Estimates, from a fitted model

Columns: ML-estimated Young's modulus [GPa]; ML-estimated Debye temperature Θ_D [kelvins]; ML-estimated hardness [gigapascals]; ML-estimated highest phonon frequency [cm-1]
C4H2O2NSBr is 16.0 212 1.72 3251
Ti0.1Zr0.9B2 is 515 942 22.4 804
Sm2BaAl2O7 is 239 528 11.4 730
SrAl2Bi2O7 is 86 319 5.3 878
PtRu4 is 418 458 3.28 241
CePt3 is 141 225 4.05 171
Fe3.39Ge0.61O0.86 is 155 358 6.2 470
La0.1Ho2.9NbO7 is 197 435 8.8 861